Learned estimates of DFT results (not simulated directly):

| crystal | symmetry | system | functional | trap depth of the deepest defect level, relative to the nearest band edge [eV] |
|---|---|---|---|---|
| Bi2Ge3O9 | P63/m | Zn on Bi's site | ML-r²SCAN, against HSE06's band edges | 0.93 |
| RhAsSe | P2<sub>1</sub>3 | H<sub>i</sub> | ML-r²SCAN+rVV10, against HSE06's band edges | 0.352 |
| Ag<sub>2</sub>BeSiS<sub>4</sub> | I-4 | Al<sub>i</sub> | ML-r²SCAN, against HSE06's band edges | 1.51 |
| Lu<sub>2</sub>O<sub>2</sub>(O<sub>2</sub>) | C2/m | Cl<sub>i</sub> | ML-r²SCAN, against HSE06's band edges | 1.88 |
| arsenic monosulfide | P2<sub>1</sub>/c | P<sub>S</sub> | ML-r²SCAN+rVV10, against HSE06's band edges | 1.02 |
| Ca<sub>4</sub>Na<sub>4</sub>BAs<sub>3</sub>S<sub>12</sub> | R3 | Sb<sub>S</sub> | ML-r²SCAN, against HSE06's band edges | 1.47 |
| Sr<sub>2</sub>Si<sub>7</sub>O<sub>16</sub> | P-4b2 | V<sub>Sr</sub> | ML-r²SCAN, against HSE06's band edges | 2.21 |
| LuNbO4 | C2/c | interstitial Ni | ML-r²SCAN, against HSE06's band edges | 2.32 |
| ordered In<sub>0.75</sub>Ga<sub>0.25</sub>As | P-43m | Pd<sub>i</sub> | ML-r²SCAN+rVV10, against HSE06's band edges | 0.136 |
| Rb<sub>4</sub>ZrTe<sub>4</sub> | P4<sub>2</sub>/nmc | Pt<sub>i</sub> | ML-r²SCAN+rVV10, against HSE06's band edges | 0.95 |
| Bi<sub>2</sub>O<sub>2</sub>(SO<sub>4</sub>) | C2/c | H<sub>i</sub> | ML-r²SCAN, against HSE06's band edges | 0.77 |
| La3YO6 | R-3 | interstitial Al | ML-r²SCAN, against HSE06's band edges | 1.21 |
| In<sub>3</sub>RhO<sub>6</sub> | Ia-3 | Zn<sub>In</sub> | ML-r²SCAN, against HSE06's band edges | 0.69 |
| rhenium ditelluride | P-1 | B<sub>i</sub> | ML-r²SCAN+rVV10, against HSE06's band edges | 0.304 |
| Al2BiP | I-42d | Pd on Al's site | ML-r²SCAN+rVV10, against HSE06's band edges | 0.67 |
| Bi<sub>3</sub>GaO<sub>6</sub> | R-3 | P<sub>O</sub> | ML-r²SCAN, against HSE06's band edges | 1.42 |
| Al2SnSe | I-42d | Bi on Al's site | ML-r²SCAN, against HSE06's band edges | 0.62 |
| Y<sub>3</sub>BiO<sub>6</sub> | R-3 | Ba<sub>Y</sub> | ML-r²SCAN, against HSE06's band edges | 0.82 |
| diarsenic tritelluride | C2/m | C<sub>i</sub> | ML-r²SCAN+rVV10, against HSE06's band edges | 0.275 |
| AlAs | F-43m | V on Al's site | ML-r²SCAN+rVV10, against HSE06's band edges | 0.52 |
| zinc metatitanate | R-3 | Au<sub>i</sub> | ML-r²SCAN, against HSE06's band edges | 2.06 |
| MgCdSiS<sub>4</sub> | I-4 | Ti<sub>Mg</sub> | ML-r²SCAN+rVV10, against HSE06's band edges | 1.47 |
| InY3O6 | P-1 | interstitial Ag | ML-r²SCAN, against HSE06's band edges | 1.32 |
| dizinc titanate | Imma | P<sub>i</sub> | ML-r²SCAN, against HSE06's band edges | 0.96 |
| molybdenum sulfoselenide | P-3m1 | P<sub>S</sub> | ML-r²SCAN+rVV10, against HSE06's band edges | 0.204 |
| ordered Cd<sub>0.75</sub>Zn<sub>0.25</sub>Te | I-42m | H<sub>i</sub> | ML-r²SCAN, against HSE06's band edges | 0.62 |
| Li<sub>2</sub>InGaS<sub>4</sub> | I-4 | Sb<sub>S</sub> | ML-r²SCAN+rVV10, against HSE06's band edges | 1.58 |
| magnesium metagermanate | Cc | F<sub>i</sub> | ML-r²SCAN, against HSE06's band edges | 1.82 |
| Bi<sub>3</sub>O<sub>4</sub>I | P4/mmm | Pb<sub>Bi</sub> | ML-r²SCAN+rVV10, against HSE06's band edges | 0.462 |
| Al<sub>2</sub>SiTe | I-42d | Ga<sub>Te</sub> | ML-r²SCAN, against HSE06's band edges | 0.336 |
| Ca<sub>5</sub>Sb<sub>2</sub>Se<sub>2</sub> | Cmce | V<sub>Se</sub> | ML-r²SCAN+rVV10, against HSE06's band edges | 0.49 |